# Values estimated by a neural network for known or invented materials (not simulated directly)

| formula | symmetry | functional | elastic constant (C44) [GPa] |
|---|---|---|---|
| Sn2RhMnSr | I-4m2, No. 119 | ML-r2SCAN | 34.9 |
| Au6Nb4Sr | P-3m1, No. 164 | ML-r2SCAN | 35.0 |
| Mg3BaGe | P42/mnm, No. 136 | ML-r2SCAN | 29.7 |
| Al5IrSc | P4/mmm, No. 123 | ML-r2SCAN | 74.6 |
| CeB4O8H2Br | Cc, No. 9 | ML-r2SCAN+U | 37.3 |
| In4Sc4Sr3 | P-31m, No. 162 | ML-r2SCAN | 23.9 |
| Al3CuRu | P3m1, No. 156 | ML-r2SCAN | 78.5 |
| Ti2GaCoSiPt5 | R-3m | ML-r2SCAN | 58.3 |
| Ga3Sc4Sr2Ge | P-4m2, No. 115 | ML-r2SCAN | 36.5 |
| PtV2N | R-3m, No. 166 | ML-r2SCAN | 114.4 |
| AlGa3PdCo3 | R3, No. 146 | ML-r2SCAN | 76.0 |
| Pd2Ir2BiMg | P4/mmm, No. 123 | ML-r2SCAN | 51.1 |